Approximate values from a learned model for materials that may not exist (not calculations)

Compound, Symmetry, Functional, Interband ε2 (1.25 eV)
tetragonal scandium diboride, P4/mmm, ML-r2SCAN, 5.66
monoclinic GaAu2Ag3Ca2, Cm, ML-r2SCAN, 26.1
PdAu2Sb6, P-31m, ML-r2SCAN+rVV10, 51.0
Tl3LaPt4, P4/mmm, ML-r2SCAN, 28.1
tetragonal Co5IrLa, P4/mmm, ML-r2SCAN, 37.6
hexagonal Pt4Pd3Al4Sc2Hf2, P-6m2, ML-r2SCAN, 20.2
trigonal Al4Ni5As2, P-3m1, ML-r2SCAN, 22.1
hexagonal Au3Pt3Zn8O2, P-62c, ML-r2SCAN, 26.4
rhombohedral Ni5Y2B2, R-3m, ML-r2SCAN, 34.5
rhombohedral Rh3HoSe7S, R3m, ML-r2SCAN+rVV10, 8.0
orthorhombic TiSiSnGe, Immm, ML-r2SCAN, 31.6
tetragonal La6ScSiPdPt10, P-4, ML-r2SCAN, 27.2
BaAgGa2H, P21, ML-r2SCAN, 21.6
monoclinic Si12Ag9Ir2Pt6, Cm, ML-r2SCAN, 25.4
tetragonal CuNbSi, I4/mmm, ML-r2SCAN+rVV10, 28.6
Co5Ni14Rh5, P-6, ML-r2SCAN, 41.8
orthorhombic Ni2Tb3Ge3, Cmcm, ML-r2SCAN, 22.1
tetragonal Sn3MoZr4La2, P-4m2, ML-r2SCAN, 25.5
rhombohedral Pd2Ni5Ga4Al2Ca4, R-3m, ML-r2SCAN, 20.3
trigonal Ir2YBaSb2, P-3m1, ML-r2SCAN, 15.0
Mg3TiIr2Pt12Au6, P3m1, ML-r2SCAN, 42.3
triclinic As2Rh6BP, P-1, ML-r2SCAN, 27.0
CaAu2Pt2, I4/mmm, ML-r2SCAN, 22.6
monoclinic Pt4NbHfLa2, P2/m, ML-r2SCAN, 29.4
tetragonal ZnIn4IrY, P-42m, ML-r2SCAN, 28.9
ThAlSi, I41md, ML-r2SCAN, 34.6
hexagonal BiAlMg14, P-6m2, ML-r2SCAN, 54.4
tetragonal Sn3Ti4AgSr2, P-4m2, ML-r2SCAN, 20.6
rhombohedral Mg2BN, R-3m, ML-r2SCAN, 6.1
orthorhombic AgTaW, Cmcm, ML-r2SCAN, 29.4
tetragonal InFe5BaP2, P4/mmm, ML-r2SCAN, 24.1
orthorhombic Sn4GaMn, Pmm2, ML-r2SCAN, 57.4